{"compound": "Ge4SeS3", "space_group": "P-1", "system": "Ge migration by the vacancy mechanism, charge: 2, path: the easiest", "method": "ML-HSE06 on a learned potential's paths", "migration barrier [eV]": 0.82}